# ML estimates for materials that may not exist

According to ML-r2SCAN+rVV10, Sb(0001) on top of CrB-structured YSi(111) (remark: this method failed a lab check) has a work of separation of 0.92 J/m².
At the ML-RPBE level, the (112) surface of Cr3Si4 (space group Immm) shows an adsorption energy of H by RPBE of -0.15 eV.